Estimated by a model fitted to DFT

compound, space group, system, method, result
alpha-Al2O3, -, Sn on Al's site next to Zr on Al's site, ML-predicted HSE06, binding energy of the pair in charge state 0 1.63 eV
4H-SiC, -, interstitial Cl with substitutional Ta on the Si site as its nearest neighbour, surrogate HSE06, binding energy of the neutral pair 2 eV
diamond cubic Si, Fd-3m, interstitial Li atom and Ag occupying one Si site side by side, ML-estimated HSE06, equilibrium binding energy at mid-gap 0.63 eV
α-quartz SiO2, P3221, Hf on Si's site next to S on O's site, ML-estimated HSE06, binding energy in the neutral charge state 0.08 eV
HfO2, Pca21, nearest-neighbour pair of one Cd atom in place of a host Hf atom and N at a site normally held by O, ML-estimated HSE06, reaction energy gain for Cd_Hf(0) + N_O(+3) → Cd_Hf–N_O(+3) 3.26 eV
wurtzite AlN, -, Zr at a site normally held by Al immediately neighbouring Sc on the Al sublattice, ML-HSE06, association energy for Sc_Al(0) + Zr_Al(0) → Sc_Al–Zr_Al(0) 0.35 eV